Estimates for ideal, clean interfaces

Q: What does surrogate r²SCAN+rVV10 give for Pm-3m ErMg(100) on P63/mmc Mg(10-10)?
A: The work of separation is 1.69 J m-2.